Values estimated by a neural network for materials that may not exist (not first-principles results)

| compound | symmetry | system | theory | remark | result |
|---|---|---|---|---|---|
| Fm-3m Cu (111) contact on P-3m1 Ge2Sb2Te5 (0001) | - | - | ML-r2SCAN+rVV10 with HSE06 band edges | this method failed a lab check | Schottky barrier Φp 0.37 eV |
| orthorhombic CsS4SiSm | P212121 | arsenic-for-silicon substitution, in the growth that favours it most | ML-r2SCAN+rVV10 with HSE06 band edges | further charges may be stable | formation energy at the VBM for charge state +1 -1.11 eV |
| TlMg15ScSi7O32 | Cm | - | ML-r2SCAN shifted to the HSE06 gap | - | direct absorption edge (α = 1 μm⁻¹) 4.77 eV |
| La3Ag3Ga8 | Immm | - | ML-r2SCAN meta-GGA | - | reflectivity at 450 nm 60.7 % |
| tetragonal Al3NiZr4 | P4/mmm | - | ML-r2SCAN meta-GGA | - | second-order elastic constant C33 146 GPa |
| rhombohedral GaO6Sc3 | R-3 | - | ML-r2SCAN meta-GGA | - | cell volume per atom 11.3 A^3/atom |
| a-Si22Sb19Te59 | - | - | ML-r2SCAN+rVV10 | a learned potential made the glass | mean bond length 2.660 Å |
| tetragonal AlAsIn2P2 | I-4m2 | - | ML-r2SCAN+rVV10 | - | density 4.47 g/cm³ |